Machine-learning estimates for real and hypothetical materials (not simulated directly).

At the ML-DFT-r2SCAN level, BeGeN2 (No. 33) shows a r2SCAN gap without the coupling of 4.37 eV.

According to ML-DFT-r2SCAN, cesium cerium fluoride (Cs3CeF7) (No. 8) has a r2SCAN gap without the coupling of 3.14 eV.

According to ML-DFT-r2SCAN, C5H16N2O11S2U (P-1) has a r2SCAN gap without the coupling of 2.56 eV.

At the ML-DFT-r2SCAN level, iron calcium oxide (FeCa3O4) (No. 31) shows a r2SCAN gap without the coupling of 1.86 eV.